# Values estimated by a neural network for real and hypothetical materials (not first-principles results)

an ML model of the study of adsorption in HSE06+D4 (starting from r2SCAN+rVV10's structures) predicts that Hf2Ta4C3P3 (311) in C2/c, #15 has an adsorption energy of O by HSE06+D4 of -1.35 eV. ML-RPBE gives the (0001) surface of TcTe12Ir2Os3 in R-3m an adsorption energy of H by RPBE of -0.28 eV. an ML model of the study of adsorption in HSE06 (starting from r2SCAN's structures) predicts that NdAu2Zn2 (112) in P4/nmm, #129 has an adsorption energy of N by HSE06 of 0.01 eV. ML-RPBE gives ScIr6Sn (110) in Fm-3m, #225 an adsorption energy of H by RPBE of -0.62 eV. an ML model of the study of adsorption in HSE06 (starting from r2SCAN's structures) gives BiFeO3 (10-17) in R-3c, #167 an adsorption energy of OH by HSE06 of 1.03 eV. ML-RPBE gives the (101) surface of Pt2Si in I4/mmm an adsorption energy of O by RPBE of 1.37 eV. ML-BEEF-vdW, on RPBE's structures predicts that Zr5SnSb3 (11-22) in P63/mcm, #193 has an adsorption energy of C by BEEF-vdW of 1.59 eV. ML-RPBE predicts that Sr3TaC2Se2 (01-18) in R-3m, #166 has an adsorption energy of C by RPBE of 3.22 eV. an ML model of the study of adsorption in HSE06 (starting from r2SCAN's structures) gives the (110) surface of Mg10MnZn7Cd18Se32S4 in I-4 an adsorption energy of CO by HSE06 of -0.44 eV. an ML model of the study of adsorption in HSE06 (starting from r2SCAN's structures) gives the (0001) surface of Pd2AlSi2 in P-3m1 an adsorption energy of COOH by HSE06 of -0.59 eV. an ML model of the study of adsorption in HSE06+D4 (starting from r2SCAN's structures) predicts that AgInO2 (11-20) in R-3m, #166 has an adsorption energy of H by HSE06+D4 of -0.42 eV. ML-BEEF-vdW, on RPBE's structures predicts that Ta4GeC4 (001) in I4/m, #87 has an adsorption energy of CO by BEEF-vdW of -1.18 eV. ML-RPBE gives the (11-20) surface of Dy2TeSe2 in R3m an adsorption energy of S by RPBE of -0.50 eV. ML-DFT-r2SCAN gives Ta4B3 (110) in I-43d, #220 an adsorption energy of OH by r2SCAN of -2.30 eV. an ML model of the study of adsorption in HSE06 (starting from r2SCAN's structures) gives fluorite-type PbF2 (111) an adsorption energy of CO by HSE06 of 0.14 eV. an ML model of the study of adsorption in HSE06 (starting from r2SCAN's structures) gives TiVTc2 (110) in Fm-3m, #225 an adsorption energy of H2O by HSE06 of -0.81 eV.